## monoclinic Ca3Y2Sb4 (space group Pc, no. 7)
ML-r²SCAN+rVV10 and r²SCAN results
longitudinal g_max: 32 mV m/N

## FeS3O9 (space group Cc)
ML-r²SCAN+U and HSE06 results
longitudinal g_max: 131 mV m/N

## triclinic RbTeOF5 (space group P1, no. 1)
ML-r²SCAN results
longitudinal g_max: 156 mV m/N

## rhombohedral Bi2NiSnO6 (space group R3, no. 146)
ML-r²SCAN results
longitudinal g_max: 102 mV m/N

## tetragonal Rb4NaNp3Sc2S10 (space group I-4m2, no. 119)
ML-r²SCAN and PBEsol+U results
longitudinal g_max: 21 mV m/N

## monoclinic Ba4Al4Te16P3 (space group C2, no. 5)
ML-r²SCAN+rVV10 and r²SCAN results
longitudinal g_max: 108 mV m/N

## triclinic ZnGa2SeS3 (space group P1, no. 1)
ML-r²SCAN and HSE06 results
longitudinal g_max: 23 mV m/N

## monoclinic Ag2HgGeSe2S2 (space group C2, no. 5)
ML-r²SCAN results
longitudinal g_max: 112 mV m/N

## Al21GaHAu7Se29 (space group P63mc)
ML-r²SCAN+rVV10 and r²SCAN results
longitudinal g_max: 43 mV m/N

## cubic PdSnSe (space group P213, no. 198)
ML-r²SCAN results
longitudinal g_max: 5 mV m/N

## BaBeO2 (space group I-42d)
ML-r²SCAN results
longitudinal g_max: 42 mV m/N

## BaCaTeS (space group R3m)
ML-r²SCAN+rVV10 and r²SCAN results
longitudinal g_max: 19 mV m/N

## tetragonal LiCu5Ta2Te8 (space group P-4m2, no. 115)
ML-r²SCAN+rVV10 and r²SCAN results
longitudinal g_max: 30 mV m/N

## trigonal Mg3TlTePPb3O14 (space group P321, no. 150)
ML-r²SCAN results
longitudinal g_max: 35 mV m/N

## monoclinic BaCr(GaF4)F2 (space group C2, no. 5)
ML-r²SCAN+U and HSE06 results
longitudinal g_max: 111 mV m/N

## rhombohedral BaSrSeS (space group R3m, no. 160)
ML-r²SCAN+rVV10 and r²SCAN results
longitudinal g_max: 9 mV m/N

## wurtz-stannite Cu2HgSiS4
ML-r²SCAN results
longitudinal g_max: 43 mV m/N

## Mg2GaSbO6 (space group R3)
ML-r²SCAN+U and HSE06 results
longitudinal g_max: 28 mV m/N

## monoclinic In5HgSbSe9 (space group Cm, no. 8)
ML-r²SCAN results
longitudinal g_max: 108 mV m/N

## BeSnP2 (space group C2)
ML-r²SCAN+rVV10 and r²SCAN results
longitudinal g_max: 6 mV m/N

## tetragonal BaAg2CrS4 (space group I-42m, no. 121)
ML-r²SCAN and HSE06 results
longitudinal g_max: 69 mV m/N

## cubic Na6Li2V2Se9 (space group I-43m, no. 217)
ML-r²SCAN+rVV10 and r²SCAN results
longitudinal g_max: 218 mV m/N

## CdZnO2 (space group I-42d)
ML-r²SCAN results
longitudinal g_max: 109 mV m/N

## hexagonal La3Mn2Ga7Se14 (space group P63mc, no. 186)
ML-r²SCAN+rVV10 and r²SCAN results
longitudinal g_max: 21 mV m/N

## In7GaAs8 (space group F-43m)
ML-r²SCAN+rVV10 and r²SCAN results
longitudinal g_max: 8 mV m/N

## cubic In7AlSb8 (space group F-43m, no. 216)
ML-r²SCAN+rVV10 and r²SCAN results
longitudinal g_max: 15 mV m/N

## AgAlHg2F8 (space group I422)
ML-r²SCAN and HSE06 results
longitudinal g_max: 20 mV m/N

## rhombohedral Zr2Cr4NiHgO12 (space group R3, no. 146)
ML-r²SCAN+U and HSE06 results
longitudinal g_max: 21 mV m/N

## rhombohedral La2ScInS6 (space group R3, no. 146)
ML-r²SCAN results
longitudinal g_max: 81 mV m/N

## orthorhombic BaAgP3O9 (space group P212121, no. 19)
ML-r²SCAN and HSE06 results
longitudinal g_max: 14 mV m/N

## rhombohedral NaLi3Br2N2O12 (space group R32, no. 155)
ML-r²SCAN results
longitudinal g_max: 39 mV m/N

## orthorhombic GaBN2 (space group Pmc21, no. 26)
ML-r²SCAN results
longitudinal g_max: 26 mV m/N